- NiAl2O5 in Pmm2, orthorhombic: ML-HSE06 estimated band gap 2.0 eV
- ErPO4 in I4122: ML-r2SCAN+U (remark: without LO-TO splitting) highest Γ-point phonon frequency 1084 cm⁻¹
- Al2O3 in Pbcn, Ti on Al's site: ML-HSE06 (remark: further charges may be stable) (0/1+) charge transition level above the VBM 3.9 eV
- La3Ni4Bi4 in Immm, orthorhombic: ML-r2SCAN bulk modulus B 78 GPa
- zirconium in P63/mmc, hexagonal, dilute limit of V doping: ML-r2SCAN enthalpy of dissolution of the solute from its elemental form 0.6 eV
- MnWB3 in Cmcm, orthorhombic, (150) slab: ML-r2SCAN surface energy γ 2.1 J/m²
- SrSn(010) contact to RbLaS2(0001): ML-r2SCAN+rVV10 with HSE06 band edges (remark: this method failed a lab check) electron injection barrier 0.9 eV
- ReO3 on SiGe(110): ML-r2SCAN with HSE06 band edges (remark: this method failed a lab check) electron injection barrier 0.7 eV
- VIr/AlN(0001): ML-r2SCAN with HSE06 band edges (remark: this method failed a lab check) electron injection barrier 3.2 eV
- La2MgSiO6 in I222, orthorhombic: ML-r2SCAN mh* 2.6 m_0
- amorphous Y78Si22 oxide: ML-r2SCAN+rVV10 (remark: a learned potential made the glass) mass density 4.7 g cm⁻³
- Mo3Te2O15 in Cc, monoclinic: ML-r2SCAN formation enthalpy -1.5 eV atom⁻¹
- Ga6CuAlC in F-43m, cubic: ML-r2SCAN shear modulus μ 39 GPa
- body-centered cubic W(110) contact to BaO(100), coincidence cell 2: ML-r2SCAN+rVV10 with HSE06 band edges (remark: this method failed a lab check) electron injection barrier 0.4 eV
- C26H37ClO6SIr in P1, triclinic: ML-r2SCAN+rVV10 mh* 23 m_0
- Sr6Au2N in P21/c, monoclinic, (21-1) slab: ML-r2SCAN surface energy γ 0.5 J/m²